Estimated by a model fitted to DFT

Calculations on MnPt(001) (P4/mmm) on top of ZnRh2O4(110) (Fd-3m) with surrogate r2SCAN+rVV10 (remark: this method failed a lab check: work of separation) yield a work of separation of 4 J/m².
Calculations on InI(010) (Cmcm) on top of BaNiO3(11-20) (P6_3/mmc) with surrogate r2SCAN+rVV10 yield a work of separation of 0.76 J/m².
With surrogate r2SCAN+rVV10, we obtain for CuBSe2(103) (I-42d) on top of CuAlS2(103) (I-42d) a work of separation of 1.57 J/m².
With surrogate r2SCAN+rVV10, we obtain for Ti2O3(11-20) (R-3c) on top of Tl(0001) (P6_3/mmc) a work of separation of 0.51 J/m².
With surrogate r2SCAN+rVV10, we obtain for Nb3Au(100) (Pm-3n) on top of CdO(100) (Fm-3m) (remark: this method failed a lab check: work of separation) a work of separation of 2.68 J/m².
Calculations on SrMg(100) (Pm-3m) on top of MgO(100) (Fm-3m) with surrogate r2SCAN+rVV10 (remark: this method failed a lab check: work of separation) yield a work of separation of 0.63 J/m².
Calculations on Cmcm NbB(010) on F-43m CdTe(100) with surrogate r2SCAN+rVV10 (remark: this method failed a lab check: work of separation) yield a work of separation of 2.16 J/m².
Calculations on Pd(001) on top of TiSi-ended Mn5Si3-type Ti5Si3(10−11) with surrogate r2SCAN+rVV10 (remark: this method has passed no lab check, and failed one on pairs that react) yield a work of separation of 4.59 J/m².
Calculations on MgPdF6(0001) (R-3) on top of PbBrF(001) (P4/nmm) with surrogate r2SCAN+rVV10 yield a work of separation of 0.33 J/m².
With surrogate r2SCAN+rVV10, we obtain for GeTe(110) (Fm-3m) on top of KLaS2(10-14) (R-3m) a work of separation of 0.45 J/m².
With surrogate r2SCAN+rVV10, we obtain for MnAl(001) (P4/mmm) on top of MnPt(101) (P4/mmm) a work of separation of 3.7 J/m².
With surrogate r2SCAN+rVV10, we obtain for Fe4N(100) (Pm-3m) on top of Cu3Au(111) (Pm-3m) a work of separation of 3.4 J/m².